Estimates, from a fitted model

For each compound: ML-estimated band gap [electron volts]; ML-estimated formation enthalpy [eV/atom]; ML-estimated coefficient of linear thermal expansion [10⁻⁶ K⁻¹]; ML-estimated Debye temperature Θ_D [K]; ML-estimated total thermal conductivity [W m⁻¹ K⁻¹]
hexagonal In2S0.4Se2.6 (P6_1), 1.81 -0.65 11.9 180 1.00
FeSb3N3Cl9, 2.39 -0.60 24.2 160 0.88
InP0.66Sb0.34, 0.75 -0.27 5.0 260 8.2
SrMg2InN3, 2.03 -0.71 10.9 460 4.44
AgCdP, 0.51 -0.11 17.2 230 1.64
Rb2SnBr3.94I2.06, 1.88 -1.27 39.2 110 0.449
V0.85P0.15AgI2O8, 2.23 -0.83 18.5 250 0.88
Na2NiSn3Se8, 1.28 -0.60 17.2 170 0.83
CsBiP2S6, 2.31 -0.61 18.5 190 0.71
SnH5CCl2.22Br0.78As2, 2.86 -0.37 26.4 170 0.86
Cr0.06B8.94Nb2O22, 3.52 -2.52 10.8 510 4.92
AlSb0.8As0.2, 1.58 -0.32 4.4 310 16.6
Ca3Fe2S5Br2, 1.39 -1.61 15.3 260 2.22
Si0.03Te0.06Pb0.97Se0.94, 0.26 -0.48 19.4 170 1.16
Sb1.6As0.4O3, 3.37 -1.45 18.5 250 1.53
Zn2SiGeAs4, 1.48 -0.23 7.0 330 7.5